A fitted model's guesses for possibly hypothetical materials:

We ran ML-PBEsol + SOC on tetragonal YSe2 (yttrium diselenide) (P4/nmm) and found that its electron-phonon resistivity at 300 K is 22.6 micro-ohm cm.
When monoclinic Pt5Pd10YLa2 (Pm) is calculated with ML-PBEsol, the electron-phonon resistivity at 300 K is 40.4 micro-ohm cm.
When orthorhombic Cd5In5Zn2 (Fmm2) is calculated with ML-r²SCAN, the electron-phonon resistivity at 300 K is 14.3 micro-ohm cm.
We ran ML-PBEsol + SOC on orthorhombic WHf3 (Cmcm) and found that its electron-phonon resistivity at 300 K is 89 micro-ohm cm.
When monoclinic Ti10MgHfSi7B3 (Cm) is calculated with ML-PBEsol, the electron-phonon resistivity at 300 K is 56 micro-ohm cm.
We ran ML-r²SCAN on orthorhombic YRu2 (Pnma) and found that its electron-phonon resistivity at 300 K is 69 micro-ohm cm.
When MnNb14Ga8Cu3W3 (R-3m) is calculated with ML-r²SCAN, the electron-phonon resistivity at 300 K is 94 micro-ohm cm.
When rhombohedral FeGe2 (iron digermanide) (R-3m) is calculated with ML-PBEsol, the electron-phonon resistivity at 300 K is 57 micro-ohm cm.
We ran ML-r²SCAN on orthorhombic Sc2CaSi2 (Pnma) and found that its electron-phonon resistivity at 300 K is 102 micro-ohm cm.
When cubic Ta3Si5Sb2 (I-43m) is calculated with ML-PBEsol, the electron-phonon resistivity at 300 K is 53 micro-ohm cm.
When cubic SmTe (samarium monotelluride) (Fm-3m) is calculated with ML-PBEsol, the electron-phonon resistivity at 300 K is 31.3 micro-ohm cm.
We ran ML-r²SCAN on orthorhombic SnY3Se2 (Immm) and found that its electron-phonon resistivity at 300 K is 24.1 micro-ohm cm.